These calculated values have been blurred a little, so none is exact.

This section concerns Na_i at the Ge/Si(001) heterointerface (0.84 × 10¹⁴ atoms per square centimeter), whose dopant segregation energy (interface minus Ge bulk) in approximate r²SCAN is about 0.0 eV.
The approximate r²SCAN dopant segregation energy (interface minus Ge bulk) for N substituting for Ge or Si at the interface between Si0.5Ge0.5 and the Ge(001) substrate (1.55 × 10¹⁴ atoms per square centimeter) (remark: another sort of site lies lower; the alloy is an ordered stand-in) is about -0.56 eV.
For Bi substituting for Ge or Si at the interface between Si0.5Ge0.5 and the Ge(001) substrate (0.78 × 10¹⁴ atoms per square centimeter) (remark: the alloy is an ordered stand-in), approximate r²SCAN gives the interface segregation energy with respect to a bulk-like site in Si0.5Ge0.5 as 0.02 eV.
When interstitial F at the Al0.25Ga0.75As/GaAs(001) interface (1.56 × 10¹⁴ atoms per square centimeter) is treated with approximate r²SCAN, the interface segregation energy with respect to a bulk-like site in GaAs is about -0.6 eV.
In this work, the dopant segregation energy (interface minus Ge bulk) for N replacing Ge or Si at the interface between Ge and the Si(110) substrate (1.59 × 10¹⁴ atoms per square centimeter) (remark: another sort of site lies lower) at the approximate HSE level is -0.64 eV.
In approximate r²SCAN, the dopant segregation energy (interface minus Ge bulk) associated with Mg in place of Ge or Si at the interface of Ge on Si(111) (1.95×10¹⁴ per cm²) is about 0.1 eV.
If you need the interface segregation energy with respect to a bulk-like site in Si0.5Ge0.5 for substitutional Al on Ge or Si sites at the Si0.5Ge0.5/Si(001) interface (0.84 × 10¹⁴ atoms per square centimeter) (remark: the alloy is an ordered stand-in), approximate r²SCAN gives 0.0 eV.
The approximate r²SCAN functional places the interface segregation energy with respect to a bulk-like site in In0.25Ga0.75N for interstitial F at the In0.25Ga0.75N/GaN(0001) interface (0.95 × 10¹⁴ atoms per square centimeter) at about 0.01 eV.
Going by approximate HSE, the interface segregation energy with respect to a bulk-like site in GaSb for B in place of Ga at the interface of InAs on GaSb(001) (1.33×10¹⁴ per cm²) should be about 0.02 eV.
Property: dopant segregation energy (interface minus Ge bulk); system: O_i at the GaAs/Ge(001) heterointerface (0.78 × 10¹⁴ atoms per square centimeter) (remark: a nearly equal site gives another shift); approximate r²SCAN value: about -0.1 eV.
For F as an interstitial at the interface of Al0.5Ga0.5As on GaAs(001) (1.56×10¹⁴ per cm²), we find the approximate HSE interface segregation energy with respect to a bulk-like site in Al0.5Ga0.5As to be -0.09 eV.
For reference, the approximate HSE interface segregation energy with respect to a bulk-like site in Al0.5Ga0.5As for S in place of As at the interface of Al0.5Ga0.5As on GaAs(001) (1.56×10¹⁴ per cm²) is about -0.04 eV.
For the As-on-P substitutional defect at the interface of In0.5Al0.5P on (001)-oriented In0.5Ga0.5P (0.78 × 10¹⁴ atoms per square centimeter), the interface segregation energy with respect to a bulk-like site in In0.5Al0.5P expected from approximate r²SCAN is about -0.07 eV.
Turning to interstitial H at the In0.25Ga0.75As/GaAs(001) interface (1.56 × 10¹⁴ atoms per square centimeter), the approximate r²SCAN interface segregation energy with respect to a bulk-like site in In0.25Ga0.75As amounts to about 0.12 eV.
What does approximate HSE give for the dopant segregation energy (interface minus Si bulk) of O as an interstitial at the interface of Ge on Si(110) (1.59×10¹⁴ per cm²)? -0.03 eV.
Approximate r²SCAN interface segregation energy with respect to a bulk-like site in GaAs for the P-on-As substitutional defect at the interface of Al0.5Ga0.5As on (001)-oriented GaAs (0.78 × 10¹⁴ atoms per square centimeter): 0.1 eV.
For substitutional Be on Ge or Si sites at the Si0.75Ge0.25/Si(001) interface (0.84 × 10¹⁴ atoms per square centimeter) (remark: the alloy is an ordered stand-in), the approximate r²SCAN dopant segregation energy (interface minus Si bulk) is -0.3 eV.
Q: What is the approximate r²SCAN interface segregation energy with respect to a bulk-like site in GaAs for the Se-on-As substitutional defect at the interface of In0.25Ga0.75As on (001)-oriented GaAs (1.56 × 10¹⁴ atoms per square centimeter)? A: about -0.07 eV.
